Surrogate-model predictions

When a Mo2N(001)/La2O2Se(0001) junction is calculated with estimated r²SCAN+rVV10 (remark: this method failed a lab check: work of separation), the interface separation energy is 1.3 J m⁻².
We ran estimated r²SCAN+rVV10 on a PaN(111)/Pt3Si(110) junction and found that its interface separation energy is 5 J m⁻².